Predictions of a model fitted to DFT for real and hypothetical materials (not calculations):

[ML-r²SCAN+rVV10 and r²SCAN] ordered MgTe0.2Se0.6S0.2 [#156]: Fröhlich electron-phonon coupling parameter for holes = 1.84